Surrogate-model predictions

| Formula | Space group | Case | Functional | Result |
|---|---|---|---|---|
| hafnon, HfSiO4 | - | interstitial Ta atom in the +3 charge state | ML-estimated r2SCAN | long-range migration barrier 0.6 eV |
| SiC | F-43m | vacancy-mediated Ta diffusion, 3C, on Si's site, paired with a vacancy of Si, charge +2 | estimated r2SCAN | migration energy 5.69 eV |
| ZrO2 | P42/nmc | N migration by the vacancy mechanism, tetragonal, on O's site, paired with a vacancy of O, charge +1 | ML-HSE06 | migration barrier 1.17 eV |
| Al2O3 | C2/m | Mn in interstitial configuration carrying total charge +3, θ-phase | ML-predicted r2SCAN | long-range migration barrier 1 eV |
| rhombohedral LaAlO3 | - | Ta interstitial with charge +2 | ML-r2SCAN | diffusion barrier 1.76 eV |
| Cu2O | Pn-3m | migration of interstitial Hf, cuprite, charge +4 | ML-predicted r2SCAN | migration barrier 1.1 eV |
| ZnTe | - | mobile interstitial Ru [+2], zinc-blende | ML-HSE06 | migration barrier 1.15 eV |
| MgO | Fm-3m | platinum migration by the interstitial mechanism, rock-salt, charge 0 | surrogate r2SCAN | migration barrier 0.81 eV |
| Si | Fd-3m | migration of interstitial Mn, diamond-cubic, charge -1 | ML-HSE06 | diffusion barrier 0.79 eV |
| ZnSe | - | Sb in interstitial configuration in the +3 charge state, zinc-blende | ML-r2SCAN | rate-limiting migration barrier 1.15 eV |
| rutile GeO2 | - | interstitial As atom with charge +3 | surrogate r2SCAN | rate-limiting migration barrier 1.78 eV |
| Ga2O3 | C2/m | interstitial iron diffusion, β-phase, charge 0 | ML-r2SCAN | activation energy for migration 0.19 eV |
| bulk 2H-WS2 | - | Si interstitial, q = 0 | ML-HSE06 | long-range migration barrier 0.9 eV |
| La2O3 | - | La-site Cd with an adjacent La vacancy with charge -4, hexagonal | estimated HSE06 | hopping barrier for long-range diffusion 1.42 eV |
| rutile TiO2 | - | Se atom at an interstitial site in the +2 charge state | estimated HSE06 | migration energy 1.07 eV |
| Cu | Fm-3m | vacancy-mediated antimony diffusion, fcc, on Cu's site, paired with a vacancy of Cu | ML-estimated r2SCAN | diffusion barrier 0.81 eV |
| Si3N4 | - | interstitial Au atoms, q = 0, β-phase | ML-predicted r2SCAN | energy barrier for diffusion (excluding formation) 0.24 eV |
| litharge-type SnO | - | W in interstitial configuration [0] | ML-estimated HSE06 | long-range migration barrier 1.33 eV |
| SiGe | F-43m | O_i in charge state -2, ordered zinc-blende | ML-estimated r2SCAN | diffusion barrier 1.65 eV |
| BeO | P63mc | Ga migration by the interstitial mechanism, wurtzite, charge +1 | ML-estimated r2SCAN | energy barrier for diffusion (excluding formation) 0.9 eV |